Estimated by a model fitted to DFT

ML-estimated HSE06 run on monoclinic HfO2 (P21/c), nearest-neighbor pair of a Zr atom occupying a Hf site and I at an O site (remark: shallow levels aren't counted) finished: thermodynamic +7/+5 level above the valence band = 0.24 eV